Neural-network predictions for possibly hypothetical materials:

Within ML-HSE06 + SOC, InAs0.75Sb0.25/Cd0.25Mg0.75Se0.625Te0.375 on ZnTe(001) (remark: this method failed a lab check) is found to have a conduction band discontinuity ΔE_c (positive if higher in Cd₀.₂₅Mg₀.₇₅Se₀.₆₂₅Te₀.₃₇₅) of 1.1 eV. Within ML-DFT-r2SCAN, MgAu on AlGaN₂(0001̄) is found to have a specific interface energy γ_i of 1.5 J m⁻². Sr₂In (space group P6̄2m) was studied in ML-DFT-r2SCAN, where its E_form equals -0.4 eV/atom. Within ML-r2SCAN with HSE06's shift, a-Ta₂O₅-PbO-Al₂O₃ (molar ratio 37.7:55.1:7.2) (remark: a learned potential made the glass; this method failed a lab check) is found to have a predicted E_g (Tauc) of 4.1 eV. P3121 GeO2(10-10) on I4/mcm Ta2Ni(211) was studied in ML-r2SCAN+rVV10 (remark: this method failed a lab check), where its work of separation (WoS) equals 4.3 J m⁻². Li₂MgSe₂ (space group R3m) was studied in ML-r2SCAN+rVV10, where its rigidity modulus equals 19 GPa. Within ML-DFT-r2SCAN, a (001)-oriented surface of CaBi₂B₄O₁₀ (space group P1̄) is found to have a surface energy per unit area of 0.5 J m⁻². a-Se₆₆Ge₂₃Sb₁₁ was studied in an ML model of a learned potential, where its density equals 4.3 g/cc.